Surrogate-model predictions

zinc-blende Si0.5Ge0.5, complex of nickel in an interstitial position and chromium in an interstitial position, an ordered alloy by ML-predicted HSE06 (remark: shallow levels aren't counted) -> donor level (0/+) above E_v 0.73 eV
wurtzite GaN, complex of interstitial gallium and chlorine substituting for nitrogen by surrogate HSE06 -> association energy for Cl(N)[2+] + Ga(i)[+] → (Cl(N)–Ga(i))[3+] (energy cost of separating the pair) -1.08 eV
m-ZrO2, complex of a vacancy on the zirconium sublattice and a vacancy on the oxygen sublattice by ML-predicted HSE06 -> association energy for n-type limit, E_F = E_c (energy cost of separating the pair) 0.35 eV
zinc-blende GaAs, complex of potassium in an interstitial position and arsenic on the gallium site by ML-HSE06 -> association energy for As(Ga)[2+] + K(i)[+] → (As(Ga)–K(i))[3+] (energy cost of separating the pair) -0.63 eV
tetragonal SnO, complex of zirconium substituting for tin and strontium substituting for tin by ML-predicted HSE06 -> association energy for neutral defects (energy cost of separating the pair) -0.01 eV
cubic BAs, complex of sulfur substituting for arsenic and lanthanum substituting for boron by estimated HSE06 -> association energy for E_F = E_v + E_g/2 (energy cost of separating the pair) 0.81 eV
3C-SiC, Co(i) migration, charge state +1 by ML-r2SCAN -> migration barrier 2.53 eV
rhombohedral LaAlO3, complex of niobium substituting for lanthanum and germanium substituting for lanthanum by surrogate HSE06 -> association energy for Ge(La)[3-] + Nb(La)[-] → (Ge(La)–Nb(La))[4-] (energy cost of separating the pair) 0.34 eV
monoclinic HfO2 (P2_1/c, no. 14), complex of chromium in an interstitial position and hafnium on the oxygen site by estimated HSE06 -> association energy for Hf(O)[2+] + Cr(i)[+] → (Hf(O)–Cr(i))[3+] (energy cost of separating the pair) 1.07 eV
bixbyite In2O3 (Ia-3, no. 206), complex of titanium substituting for indium and lithium substituting for indium by ML-predicted HSE06 -> association energy for E_F = E_v + E_g/2 (energy cost of separating the pair) 1.02 eV
diamond cubic Si (Fd-3m), Au on Si's site next to Pt on Si's site by estimated HSE06 -> association energy for Au(Si)[-] + Pt(Si)[-] → (Au(Si)–Pt(Si))[2-] (energy cost of separating the pair) 1.39 eV
α-quartz GeO2, complex of nitrogen in an interstitial position and beryllium in an interstitial position by estimated HSE06 -> association energy for Be(i)[2+] + N(i)[0] → (Be(i)–N(i))[2+] (energy cost of separating the pair) 0.83 eV
zinc-blende BN, Pt(i) migration, charge state 0 by surrogate HSE06 -> migration barrier 1.26 eV
CaF2 (Fm-3m), interstitial N next to interstitial O by ML-HSE06 (remark: shallow levels aren't counted) -> acceptor level (-/0) below E_c 5.29 eV
diamond-cubic C, Ti(i) migration, charge state +2 by surrogate r2SCAN -> migration barrier 2.34 eV
orthorhombic YF3, diffusion of fluorine-site sulfur via fluorine vacancies, charge state -2 by estimated r2SCAN -> migration barrier 2.09 eV
alpha-quartz SiO2, complex of barium substituting for silicon and aluminum substituting for silicon by ML-predicted HSE06 (remark: shallow levels aren't counted) -> acceptor level (-/0) above E_v 2.02 eV
zinc-blende GaP (F-43m, no. 216), complex of carbon substituting for phosphorus and beryllium substituting for gallium by ML-HSE06 -> association energy for Be(Ga)[-] + C(P)[-] + 3 h⁺ → (Be(Ga)–C(P))[+] (energy cost of separating the pair) -0.38 eV
w-AlN, complex of sodium in an interstitial position and tin substituting for aluminum by ML-estimated HSE06 -> association energy for Sn(Al)[+] + Na(i)[+] → (Sn(Al)–Na(i))[2+] (energy cost of separating the pair) -0.5 eV
tungstenite (WS2) (P6_3/mmc, no. 194), complex of interstitial tungsten and nickel in an interstitial position by ML-estimated HSE06 (remark: shallow levels aren't counted) -> donor level (0/+) above E_v 0.97 eV
HfZrO4 (Pc), B on Hf's site next to Mn on Zr's site, an ordered alloy by ML-predicted HSE06 -> association energy for neutral defects (energy cost of separating the pair) 0.91 eV
zinc-blende ZnS (F-43m), vacancy of Zn next to interstitial O by estimated HSE06 -> association energy for neutral defects (energy cost of separating the pair) 1.39 eV
alpha-Al2O3 (R-3c, no. 167), complex of lithium in an interstitial position and beryllium in an interstitial position by ML-estimated HSE06 -> association energy for Be(i)[0] + Li(i)[+] → (Be(i)–Li(i))[+] (energy cost of separating the pair) 0.56 eV
Y2O3 (Ia-3), Hf migration by the interstitial mechanism, bixbyite, charge +4 by surrogate HSE06 -> migration barrier 2.04 eV
WC-type TaN, diffusion of nitrogen-site chromium via nitrogen vacancies by ML-estimated r2SCAN -> migration barrier 4.51 eV
InGaZnO4 (P2/m, no. 10), complex of zirconium substituting for zinc and calcium substituting for zinc, an ordered alloy by surrogate HSE06 -> association energy for neutral defects (energy cost of separating the pair) 0.14 eV
wurtzite ZnO (P63mc), Si on O's site next to interstitial Li by ML-HSE06 (remark: shallow levels aren't counted) -> transition level (+/3+) above E_v 0.59 eV
cassiterite (SnO2), complex of a vacancy on the oxygen sublattice and phosphorus substituting for oxygen by ML-predicted HSE06 -> association energy for n-type limit, E_F = E_c (energy cost of separating the pair) 1.07 eV
2H-WSe2, complex of oxygen in an interstitial position and oxygen substituting for selenium by ML-predicted HSE06 -> association energy for O(Se)[0] + O(i)[0] → (O(Se)–O(i))[0] (energy cost of separating the pair) 0.52 eV
zinc-blende CdTe, Pd(i) migration, charge state +1 by ML-estimated HSE06 -> migration barrier 0.33 eV
CuAu-type In0.5Ga0.5As, complex of lithium in an interstitial position and a vacancy on the gallium sublattice, an ordered alloy by ML-predicted HSE06 (remark: shallow levels aren't counted) -> double acceptor level (2-/-) above E_v 0.01 eV
zircon-type HfSiO4, complex of tantalum substituting for silicon and iron substituting for hafnium by ML-HSE06 (remark: shallow levels aren't counted) -> donor level (0/+) above E_v 1.15 eV